Estimates for ideal, clean interfaces

{"compound": "film of Ir (110) [Fm-3m] on MgSiAs2 (001) [I-42d]", "method": "ML-estimated r2SCAN+rVV10", "remark": "this method failed a lab check: work of separation", "ideal work of separation [J m-2]": 3.4}
{"compound": "film of CoSn (10-10) [P6/mmm] on KCl (100) [Fm-3m]", "method": "ML-estimated r2SCAN+rVV10", "remark": "this method failed a lab check: work of separation", "ideal work of separation [J m-2]": 0.4}
{"compound": "Pm-3m TmMg(110) on F-43m ScAuSn(110)", "method": "ML-estimated r2SCAN+rVV10", "remark": "this method failed a lab check: work of separation", "ideal work of separation [J m-2]": 2.6}
{"compound": "film of Pb (100) [Fm-3m] on BeS (100) [F-43m]", "method": "ML-estimated r2SCAN+rVV10", "remark": "this method failed a lab check: work of separation", "ideal work of separation [J m-2]": 0.6}
{"compound": "Cr (110)–TiSi (110) (FeB type) interface", "method": "ML-estimated r2SCAN+rVV10", "remark": "this method has passed no lab check, and failed one on pairs that react", "ideal work of separation [J m-2]": 3.6}
{"compound": "Cmce Ga(111) on Pm-3n Mo3Si(110)", "method": "ML-estimated r2SCAN+rVV10", "ideal work of separation [J m-2]": 4.4}
{"compound": "film of Ru (0001) [P63/mmc] on TaTe4 (100) [P4/mcc]", "method": "ML-estimated r2SCAN+rVV10", "ideal work of separation [J m-2]": 1.6}
{"compound": "film of Zr2Ni (101) [I4/mcm] on Ni (111) [Fm-3m]", "method": "ML-estimated r2SCAN+rVV10", "ideal work of separation [J m-2]": 4.3}
{"compound": "Pnma YF3(010) on P-43m Cu3VSe4(110)", "method": "ML-estimated r2SCAN+rVV10", "ideal work of separation [J m-2]": 0.4}
{"compound": "P4/mmm MnGa(001) on Pnma LaInO3(100)", "method": "ML-estimated r2SCAN+rVV10", "remark": "this method failed a lab check: work of separation", "ideal work of separation [J m-2]": 2.2}
{"compound": "Sn (100)–GaN (11−20) (wurtzite type) interface", "method": "ML-estimated r2SCAN+rVV10", "remark": "this method failed its lab check", "ideal work of separation [J m-2]": 1.1}
{"compound": "film of ThRh3 (111) [Pm-3m] on Si2N2O (010) [Cmc21]", "method": "ML-estimated r2SCAN+rVV10", "remark": "this method failed a lab check: work of separation", "ideal work of separation [J m-2]": 2.8}
{"compound": "film of Ti3AlC (100) [Pm-3m] on BaNb4O6 (001) [P4/mmm]", "method": "ML-estimated r2SCAN+rVV10", "ideal work of separation [J m-2]": 3.6}
{"compound": "film of LaLuO3 (100) [Pnma] on Rb2Se (110) [Fm-3m]", "method": "ML-estimated r2SCAN+rVV10", "ideal work of separation [J m-2]": 0.9}
{"compound": "R-3 Pd20Te7(11-20) on Fm-3m CdF2(111)", "method": "ML-estimated r2SCAN+rVV10", "remark": "this method failed a lab check: work of separation", "ideal work of separation [J m-2]": 0.6}
{"compound": "film of MoGe2 (100) [Pnma] on NbAs (001) [I41md]", "method": "ML-estimated r2SCAN+rVV10", "ideal work of separation [J m-2]": 3.9}